Estimated by a model fitted to DFT

Task: estimate the ML-estimated r²SCAN+rVV10 result for tetragonal NbAs(001) on an inverse perovskite Ti3InN(100) substrate.
Answer: work of separation 3.9 J/m²

Q: What does ML-estimated r²SCAN+rVV10 give for cubic Sc4C3(110) on a monoclinic InTaO4(110) substrate?
A: The work of separation is 3.9 J/m².